Ba4Mg3H14 (P-62m) was studied in ML-r2SCAN, where its r²SCAN bandgap excluding SOC equals 3.5 eV.
Within ML-r2SCAN, Rb2Li2GeSe4 (C2/c) is found to have a r²SCAN bandgap excluding SOC of 2.1 eV.
C9H14Nb2O2S (P-1) was studied in ML-r2SCAN, where its r²SCAN bandgap excluding SOC equals 2.5 eV.
Within ML-r2SCAN, Li(H2S)(SeH) (C2/m) is found to have a r²SCAN bandgap excluding SOC of 3.7 eV.
C3H2As6O2 (P212121) was studied in ML-r2SCAN, where its r²SCAN bandgap excluding SOC equals 1.8 eV.
TlIrCl6 (R-3m) was studied in ML-r2SCAN, where its r²SCAN bandgap excluding SOC equals 0.8 eV.
Li8CeSe6 (R-3) was studied in ML-r2SCAN, where its r²SCAN bandgap excluding SOC equals 1.2 eV.
Within ML-r2SCAN, La2ReO5 (I4/m) is found to have a r²SCAN bandgap excluding SOC of 1.3 eV.